Ti3TaN4 (Pm-3m), (100) surface
functional: an ML model of the study of adsorption in HSE06 (starting from r2SCAN's structures)
hybrid-DFT (HSE06) adsorption energy for *H: -0.5 eV

orthorhombic Ni3Y4Zn (010) (No. 25)
functional: ML-r2SCAN
r²SCAN adsorption energy of C: 1.7 eV

tetragonal Co4GeMn3 (001) (No. 139)
functional: ML-RPBE
DFT-RPBE adsorption energy E_ads of O: -0.6 eV

Nb2Mo3 (P4/m), (121) surface
functional: ML-BEEF-vdW, on RPBE's structures
N adsorption energy (BEEF-vdW): -1.9 eV